Machine-learning estimates, not calculations

P4/mbm rubidium tetrafluoroaluminate (100)/I41/a SrAu2O4 (100) interface by ML-estimated r²SCAN+rVV10 → ideal work of separation (W_sep) 1.24 J m⁻²
Pnnm platinum digermanide (110)/Fm-3m barium magnesium tungstate (110) interface by ML-estimated r²SCAN+rVV10 (remark: this method failed a lab check: work of separation) → ideal work of separation (W_sep) 1.47 J m⁻²
Fm-3m niobium nitride (100)/F-43m ZrCoBi (100) interface by ML-estimated r²SCAN+rVV10 (remark: this method failed a lab check: work of separation) → ideal work of separation (W_sep) 2.13 J m⁻²
magnesium titanate (0001)–calcium (111) interface by ML-estimated r²SCAN+rVV10 (remark: this method failed a lab check: a work of adhesion's change between two substrates) → separation work 1.83 J m⁻²